AgF7MnTa2 (C2) was studied in ML-r2SCAN+U, where its bulk modulus equals 57 GPa.

Within an ML model of a dielectric-dependent hybrid + SOC, the Na0.5K0.5TaO3/SrHf0.25Zr0.75O3 interface (substrate: KTaO3(001)) (remark: this method failed a lab check) is found to have a hole barrier from the first layer into the second of 0.3 eV.

Within ML-r2SCAN+rVV10 with HSE06 band edges, Cd(10-10)/ML ZrSe3 (remark: this method failed a lab check) is found to have an electron barrier of 0.4 eV.

Within ML-r2SCAN+rVV10, AlF6In (R-3) is found to have a hole mass of 8 m_e.